# Estimates from a network trained on simulations for real and hypothetical materials (not calculations)

We ran ML-r²SCAN on Y3Si5 in contact with SiGe(001) and found that its interface energy is 0.73 J/m².
We ran ML-HSE06 + SOC on an In0.5625Al0.4375As/GaSb heterostructure, (110) orientation, at the in-plane lattice constant of AlAs0.5Sb0.5 (remark: this method failed a lab check) and found that its hole barrier from the first layer into the second is -1.10 eV.